Surrogate-model predictions

ML-estimated r²SCAN+rVV10 run on HfSi2 (101) (C49 structure) covered by Pt3Sn (111) (remark: this method has passed no lab check, and failed one on pairs that react) finished: reversible work per unit area to separate the interface into two free surfaces = 3.35 J/m^2
ML-estimated r²SCAN+rVV10 run on Sr2SnS4 (100) [Ama2] on top of ScTaO4 (110) [P2/c] finished: work per unit area to separate the interface into two free surfaces = 0.84 J/m^2
ML-estimated r²SCAN+rVV10 run on MnIr (110) [P4/mmm] on top of Ba2CaWO6 (110) [I4/m] (remark: this method failed a lab check: work of separation) finished: work per unit area to separate the interface into two free surfaces = 1.78 J/m^2
ML-estimated r²SCAN+rVV10 run on Im-3m Nb(110) on I41/amd Mo2N(100) finished: work per unit area to separate the interface into two free surfaces = 4.35 J/m^2
ML-estimated r²SCAN+rVV10 run on Ru (0001) [P63/mmc] on top of ZnSnSb2 (110) [I-42d] (remark: this method failed a lab check: work of separation) finished: work per unit area to separate the interface into two free surfaces = 2.42 J/m^2
ML-estimated r²SCAN+rVV10 run on P63/mmc ZrNi3(0001) on Im-3m Fe(100) finished: work per unit area to separate the interface into two free surfaces = 3.85 J/m^2
ML-estimated r²SCAN+rVV10 run on ScSi (111) [Cmcm] on top of RbDyO2 (10-14) [R-3m] (remark: this method failed a lab check: work of separation) finished: work per unit area to separate the interface into two free surfaces = 1.02 J/m^2
ML-estimated r²SCAN+rVV10 run on Pd4Se (001) [P-421c] on top of PrPt2 (100) [Fd-3m] finished: work per unit area to separate the interface into two free surfaces = 3.95 J/m^2